Estimates, from a fitted model

Columns: ML-estimated Debye temperature [K]; ML-estimated atomic volume [Å³]
As<sub>0.99</sub>P<sub>0.01</sub>Cl<sub>3</sub>F<sub>6</sub>: 160 18.71
YMgYb (P-62m): 200 30.8
CaPt: 230 21.4
SrFe<sub>6</sub>S<sub>10</sub>: 350 17.98
Nb0.32Mo0.68: 370 16.55
Rb<sub>2</sub>SnP<sub>2</sub>O<sub>8</sub>: 370 14.87
Tb<sub>2</sub>H<sub>6</sub>Pt: 330 10.39
DyFeSi<sub>3</sub>: 450 15.78
La<sub>0.9</sub>Hf<sub>0.1</sub>: 140 35.6
PrRh2Fe20: 390 13.19
CuIr<sub>2</sub>Te<sub>3.72</sub>S<sub>0.28</sub>: 160 22.7
K<sub>1.6</sub>Al<sub>0.98</sub>Si<sub>0.4</sub>Cu<sub>0.014</sub>: 240 33.8
Y5C0.3Ga2.7: 280 25.4
BaCrMnSb<sub>2</sub>: 200 26.7
ErZnGa (P6<sub>3</sub>/mmc): 330 19.62
EuCr<sub>2</sub>P<sub>2</sub> (I4/mmm): 330 17.13